Properties predicted by machine learning for real and hypothetical materials.

Within ML-r²SCAN, CuNaO₂ in Cmcm is found to have a high-frequency dielectric constant of 4.37.
K2Na2BeP2 in R-3m was studied in ML-HSEsol, where its high-frequency dielectric constant equals 4.19.